Pd₅Y₂S (I4mm)
functional: ML-r2SCAN
luminous transmittance of a 10 nm thick film: 28 %

GaPd₂Sc₄ (R-3m)
functional: ML-r2SCAN
luminous transmittance of a 10 nm thick film: 42 %